At the ML-r2SCAN+rVV10 level, NaBr(100) with a Ni3Sn4(100) overlayer (remark: this method failed a lab check) shows a work of separation of 0.6 J/m².